Learned estimates of DFT results for materials that may not exist.

zinc manganese iron oxide ZnMn8Fe15O32 (#2) by ML-r2SCAN+U → shear modulus 64 GPa
strontium manganese bismuth oxide Sr47MnBi16O16 (#139) by ML-DFT-r2SCAN → shear modulus 30.8 GPa
Mg3RhAg2Mn3 (P-62m) by ML-DFT-r2SCAN → shear modulus 37.7 GPa
Mo2Mg4SO7 (#2) by ML-r2SCAN+U → shear modulus 80 GPa